antiperovskite SnY3C | ML-r²SCAN | reflectance at 633 nm 47.6 %
SrTeO4 in Pbcn, substitutional Li on the Sr site | ML-HSE06 (remark: further charges may be stable) | (0/1−) level's depth below the conduction band minimum 2.79 eV
C2H5CsN3O3PS2 in P-1 | ML-r2SCAN and r2SCAN+rVV10 | ε_ion 2.54
GeBeF4 in Pnma | ML-r2SCAN+rVV10 shifted to the HSE06 gap | ideal solar cell efficiency η (thickness L = 0.5 μm, direct absorption) 0.0 %
GaCu3Pd4 in I4/mmm | ML-r²SCAN | energy by which FM order is favored over the best competing order 2 meV per magnetic atom
Li2La7Ge2Bi3S22 in P6_3 | ML-r²SCAN | highest LO frequency of the IR-active modes 435 cm-1
YMgI6 in Ama2 | ML-r2SCAN+U+rVV10 shifted to the HSE06 gap | ideal solar cell efficiency η (thickness L = 0.5 μm, direct absorption) 19.2 %
AlZn4V5 in P4/mmm | ML-r²SCAN | mean ε2 over 800–2500 nm (interband only, no Drude term) 23.5
AuSrO2 in Pmma | ML-HSE06 | bandgap calculated with spin–orbit coupling (SOC) 0.97 eV
BiGdCa3Sb4 in P2_1/m | ML-r²SCAN | E_coh per atom 3.57 eV/atom
Cr5Rb2Sb2As3Se3 in R3 | ML-r²SCAN | energy separation ΔE to the next valence band 0.076 eV
Y2Pt9Ga16 in Immm | ML-r²SCAN | reflectance at 650 nm 56.9 %